Approximate values: calculated results with some random noise added.

Checked the approximate hybrid DFT (HSE06) dopant energy at the interface relative to that in bulk GaN for Sc replacing Ga or In at the interface of In0.25Ga0.75N grown on GaN(0001) (incorporated dose: 2.85x10^14 at/cm2) (remark: a nearly equal site gives another shift) and got -0.07 eV.
We consider cuprous oxide (110) [Pn-3m]/thallium bismuth sulfide (10-14) [R-3m], for which the approximate r2SCAN+rVV10 with HSE06 band edges CBO (Cu2O − TlBiS2) is about 1.69 eV.
Question: For Ba on Hf's site next to Sc on Hf's site in monoclinic HfO2 (P21/c) (remark: the host may rearrange around Ba_Hf–Sc_Hf(0); the host may rearrange around Ba_Hf(+1); a lower state of Ba_Hf(+1) may be missing), what is the binding energy E_b for Ba_Hf^{+} + Sc_Hf^{-} ⇌ (Ba_Hf-Sc_Hf)^{0} (positive if bound) in approximate DFT (r2SCAN)? Answer: 0.93 eV.
For a system consisting of a solid solution of mercury in molybdenum at a temperature of 650 K, the approximate DFT (r2SCAN) segregation energy at the most favorable site is -1.59 eV.
With the approximate HSE06 + SOC functional, the VBO (Hg0.3125Zn0.6875Se0.5625Te0.4375 − Zn0.9375Mg0.0625Se0.0625Te0.9375) for the Hg0.3125Zn0.6875Se0.5625Te0.4375/Zn0.9375Mg0.0625Se0.0625Te0.9375 heterojunction (substrate: InP(001)) works out to about 0.0 eV.
At the approximate DFT (r2SCAN) level, the upper limit of the migration energy for three-dimensional diffusion for migration of the In interstitial in SiC (P6_3mc, 4H, q = +1) is about 4.3 eV.
The approximate r2SCAN+rVV10 with HSE06 band edges electron barrier height for palladium diarsenide (111) [Pa-3] on top of GST124(0001) [R-3m] (remark: this method failed a lab check: a barrier's change between two metals on one substrate) is about -0.32 eV.
In the approximate DFT (r2SCAN) description of a Cl substitutional on O paired with a Zn substitutional on Al (ClO–ZnAl) in α-Al2O3, the relative energy of the most stable configuration found at 3.22 Å separation (q = 0, closest pair set to zero) is about 0.60 eV.
For an In substitutional on Hf paired with a Li interstitial defect (In_Hf–Li_i) in monoclinic HfO2 (P2_1/c), we find the approximate hybrid DFT (HSE06) trap level E_t − E_v (0/+) to be 0.66 eV.
If approximate hybrid DFT (HSE06) is used for Al on Si's site next to B on Si's site in 4H-SiC (P63mc), the resulting binding energy E_b for neutral defects (positive if bound) is about 0.35 eV.
With approximate DFT (r2SCAN), the monovacancy formation energy for Vac_Mo-mediated Sn_Mo diffusion in Mo (Im-3m, bcc) is about 3.12 eV.
Approximate r2SCAN+rVV10 puts the work of interfacial separation for the copper aluminum diselenide (110) [I-42d]/tin monoxide (001) [P4/nmm] interface at about 0.36 J/m^2.
At the approximate DFT (r2SCAN) level, the binding energy E_b for Si_Zr^{0} + Ta_Zr^{+} ⇌ (Si_Zr-Ta_Zr)^{+} (positive if bound) for a Si substitutional on Zr paired with a Ta substitutional on Zr (SiZr–TaZr) in monoclinic ZrO2 (P2_1/c) is about 0.4 eV.
At the approximate DFT (r2SCAN) level, the metastable trap level E_t − E_v (-/0) for a N substitutional on O paired with a Si substitutional on Al (NO–SiAl) in alpha-Al2O3 is about 6.9 eV.
As for S for Si in the film (site 1, with 2 Ti and 2 Si as neighbours) at a contact of amorphous Ti0.50Si0.50 on Si, wide sample 9, the electron Schottky barrier shift Δφ_Bn with approximate HSE06 + SOC comes out at about -0.3 eV.
In approximate DFT (r2SCAN), the migration barrier within the (0 0 1) plane associated with migration of the Pd interstitial in ordered In0.5Ga0.5As (P-4m2, ordered zinc-blende, q = 0) is 0.64 eV.
